ML-DFT (r2SCAN) predicts that orthorhombic intermetallic Zn₃Ni₃Ga (Cmcm, #63) has a G of 53 GPa.